Properties predicted by machine learning for real and hypothetical materials (not first-principles results)

Crystal	Space group	Case	Theory	Remark	Transition level ε(0/-) measured from the VBM [eV]
orthorhombic SiP	Cmc21, no. 36	substitutional C on the P site (C_P)	ML-DD-RSH-CAM	further charges may be stable	0.8
hexagonal terbium copper tin sulfide Tb3CuSnS7	P63, no. 173	substitutional F on the S site (F_S)	ML-r2SCAN with HSE06 band edges	further charges may be stable; 4f levels left out	1.6
orthorhombic potassium thorium oxide K2Th2O5	Pnna, no. 52	K vacancy (V_K)	ML-r2SCAN with HSE06 band edges	further charges may be stable	1.0
Bi(HSeO3)(SeO3)	Cc	Mg on Bi's site	ML-DD-RSH-CAM	further charges may be stable	1.4
orthorhombic hafnium tin oxide HfSnO4	Cmmm, no. 65	substitutional As on the Sn site (As_Sn)	ML-DD-RSH-CAM	further charges may be stable	4.7
monoclinic Ba2InAsO	P21/m, no. 11	substitutional N on the O site (N_O)	ML-DD-RSH-CAM	further charges may be stable	0.4
monoclinic gallium aluminum arsenide GaAl2As3	Cc, no. 9	substitutional Mo on the As site (Mo_As)	ML-hybrid DFT (HSE06)	further charges may be stable	1.1
monoclinic SrC2S4	P21/c, no. 14	interstitial C (C_i)	ML-hybrid DFT (HSE06)	further charges may be stable	2.1
Hf3SiO8	I-42m	Bi on O's site	ML-hybrid DFT (HSE06)	further charges may be stable	3.8
monoclinic SrGeP2	C2/c, no. 15	substitutional Li on the Sr site (Li_Sr)	ML-r2SCAN with HSE06 band edges	further charges may be stable	0.2
orthorhombic hafnium tin sulfide HfSn2S4	Pnma, no. 62	substitutional Mg on the Hf site (Mg_Hf)	ML-r2SCAN with HSE06 band edges	further charges may be stable	0.0
Cu2ZnSnSe4	I-42m	Cu vacancy	ML-DD-RSH-CAM	further charges may be stable	0.0
cubic yttrium phosphide YP	F-43m, no. 216	interstitial P (P_i)	ML-hybrid DFT (HSE06)	further charges may be stable	1.3
MgIn2SiN4	I-42m	C on N's site	ML-hybrid DFT (HSE06)	further charges may be stable	1.6
Ca3(BO3)2	R-3c	Si on B's site	ML-hybrid DFT (HSE06)	further charges may be stable	3.8
cubic zinc oxide ZnO2	Pa-3, no. 205	substitutional N on the O site (N_O)	ML-hybrid DFT (HSE06)	further charges may be stable	2.0
tetragonal copper molybdenum sulfide Cu2MoS4	I-42m, no. 121	interstitial S (S_i)	ML-r2SCAN+rVV10 with HSE06 band edges	further charges may be stable	2.0
rhombohedral bismuth indium selenide BiInSe3	R3m, no. 160	substitutional Sb on the In site (Sb_In)	ML-hybrid DFT (HSE06)	further charges may be stable	1.2
rhombohedral bismuth zinc zirconium oxide Bi2ZnZrO6	R3, no. 146	substitutional Cl on the O site (Cl_O)	ML-hybrid DFT (HSE06)	further charges may be stable	3.5
monoclinic sodium magnesium hafnium sulfide Na2MgHfS4	P2/m, no. 10	Mg-on-Na antisite defect (Mg_Na)	ML-hybrid DFT (HSE06)	further charges may be stable	2.6
orthorhombic barium copper selenide BaCu2Se2	Pnma, no. 62	interstitial H (H_i)	ML-hybrid DFT (HSE06)	further charges may be stable	0.8
orthorhombic barium titanium oxide Ba4Ti3O10	Fmm2, no. 42	substitutional Nb on the Ti site (Nb_Ti)	ML-r2SCAN with HSE06 band edges	further charges may be stable	3.9
RbPt2S3	R-3m	As on S's site	ML-hybrid DFT (HSE06)	further charges may be stable	1.1
K3Ag3As2	R-3m	Ni on Ag's site	ML-DD-RSH-CAM	further charges may be stable	2.2